Estimated by a model fitted to DFT

- Cmcm Pd3Te2(110) on a P-62m TaN(10-10) substrate: ML-estimated r²SCAN+rVV10 work of separation 2.96 J/m²
- P21/c As2S3(010) on Pnnm InS(010): ML-estimated r²SCAN+rVV10 work of separation 0.23 J/m²